Machine-learning estimates, not calculations

Q: What does surrogate r2SCAN+rVV10 give for Fd-3m HfW2(100) on Fd-3m Si(110) (remark: this method failed a lab check: work of separation)?
A: The W_sep is 4.5 J m⁻².

Q: What does surrogate r2SCAN+rVV10 give for Pnnm NiSb2(010) on I41/a SrWO4(101) (remark: this method failed a lab check: work of separation)?
A: The W_sep is 0.4 J m⁻².